Estimated by a model fitted to DFT

monoclinic HfO2 [P21/c], Mn on Hf's site next to W on Hf's site; surrogate HSE06; binding energy for (Mn_Hf-W_Hf) (q = 0) from Mn_Hf (q = -1) + W_Hf (q = +1) (positive = bound): 1.05 eV
beta-carborundum, carbon-iron pair (C_Si–Fe_i); ML-predicted HSE06 (remark: shallow levels aren't counted); (+1/0) defect level above the top of the valence band: 2.05 eV